Predictions of a model fitted to DFT for real and hypothetical materials (not calculations)

We ran ML-HSE06+SOC on the InGaP (81.25% In)–AlAsP (50% P) heterointerface on a (001) GaAs substrate (remark: this method failed a lab check) and found that its conduction band discontinuity ΔEc (positive if higher in AlAs₀.₅P₀.₅) is 0.00 eV.
We ran ML-HSE06+SOC on In0.75Ga0.25As/In0.25Al0.75Sb on GaSb(001) (remark: this method failed a lab check) and found that its valence band discontinuity ΔEv (positive if higher in In₀.₇₅Ga₀.₂₅As) is -0.29 eV.
When glassy Ge₂₈Sb₆Se₆₆ (at.%) is calculated with ML-r²SCAN+D3 (remark: a learned potential made the glass), the energy of formation is -0.17 eV/atom.
We ran ML-r²SCAN on a ScRh/Ge (001) stack and found that its specific interface energy γi is 0.59 J m-2.
We ran ML-r²SCAN+rVV10 with HSE06 band edges on an orthorhombic W₂C (010)/trigonal MgI₂ (0001) stack (remark: this method failed a lab check) and found that its Schottky barrier height for electrons is 0.91 eV.
We ran ML-r²SCAN+rVV10 on C₁₄H₁₂N₂NiO₄ (P2₁/c) and found that its formation energy per atom is -0.29 eV/atom.
When Sc3NiSn2 (Pnma) is calculated with ML-r²SCAN, the incompressibility is 82 GPa.
We ran ML-r²SCAN+rVV10 on rock salt gadolinium arsenide and found that its incompressibility is 81 GPa.
When glassy ZnO–La₂O₃ (97.4 mol% ZnO, 2.6 mol% La₂O₃) is calculated with ML-r²SCAN+rVV10 (remark: a learned potential made the glass), the formation energy E_f is -1.66 eV/atom.
We ran ML-r²SCAN+rVV10 with HSE06 band edges on hexagonal YSF (101̄0)/cubic InP (110), coincidence cell 3 and found that its valence band discontinuity ΔEv (positive if higher in YSF) is -1.47 eV.
We ran ML-HSE on Bi1 O4 W1 (C2) and found that its predicted band-gap energy is 0.47 eV.
We ran ML-r²SCAN+rVV10 on a tetragonal MnPt (001)/hexagonal SrCuAs (101̄0) stack (remark: this method failed a lab check) and found that its work of interfacial separation is 2.01 J m-2.
We ran ML-r²SCAN with HSE06's shift on amorphous Sb7Ge7Te86 (remark: a learned potential made the glass; this method failed a lab check) and found that its predicted Eg (Tauc) is 0.50 eV.
When the interface between Be₂Cr₂O₅ and GaN is calculated with ML-r²SCAN with hybrid band edges (remark: a learned potential made the glass; this method failed a lab check), the conduction band discontinuity (Be₂Cr₂O₅ relative to GaN) is 1.50 eV.
We ran ML-r²SCAN+rVV10 on the (100) surface of InPS4 (I-4) and found that its ionization potential (IP) is 6.50 eV.
We ran ML-r²SCAN on Co1 Sn3 Y1 (I4mm) and found that its unscreened plasma frequency is 3.13 eV.